Values estimated by a neural network.

Q: What does ML-r²SCAN+rVV10 give for Cd(0001) on a rutile-type IrO2(100) substrate (remark: this method failed a lab check)?
A: The W_sep is 1.94 J m⁻².

Task: estimate the ML-r²SCAN result for Mg3Zn2Ga3 (Immm).
Answer: Drude plasma frequency 8.51 eV

Q: What does ML-r²SCAN give for amorphous Si60Fe35P5 oxide (remark: a learned potential made the glass)?
A: The total dielectric constant (electronic + ionic) is 5.62.

Q: What does ML-HSE06 with spin–orbit coupling give for the ZnO/AlxGa1−xN (x = 0.5625) heterojunction grown on GaN(0001) (remark: this method failed a lab check)?
A: The valence band offset Ev(ZnO) − Ev(Al0.5625Ga0.4375N) is 0.45 eV.

Task: estimate the ML-GGA-PBEsol result for a Zn12As7Te2(001) slab (C2/m).
Answer: surface energy γ 0.35 J m⁻²

Task: estimate the ML-HSE result for Si on V's site in AgZnVO4 (Pnma) (remark: further charges may be stable).
Answer: (+/0) level relative to the valence band maximum 0.11 eV

Q: What does ML-r²SCAN+rVV10 give for RbGe4BSe10 (I-4) (temperature: 300)?
A: The mean κ_lat at 300 K with no phonon–isotope scattering (r2SCAN phonon BTE) is 0.307 W/m-K.

Task: estimate the ML-r²SCAN+rVV10 result for C2/c CaAl4O7(100) on Fm-3m Li2O(111) (remark: this method failed a lab check).
Answer: W_sep 1.03 J m⁻²

Task: estimate the ML-r²SCAN result for Ca3Ge (P6_3/mmc).
Answer: ΔHf -0.45 eV per atom

Q: What does ML-r²SCAN+rVV10 give for a-Hf32B49H19 (at.%, ρ = 2.476 g/cm³) (remark: a learned potential made the glass)?
A: The formation energy is -0.35 eV per atom.

Task: estimate the ML-r²SCAN+rVV10 with HSE06 band edges result for BiCuS2(001)/monoclinic BiVO4(11-1).
Answer: valence band offset Ev(BiCuS2) − Ev(BiVO4) 1.07 eV

Task: estimate the ML-HSE result for Hf4AuGeC2 (P-6m2).
Answer: predicted band gap 0.00 eV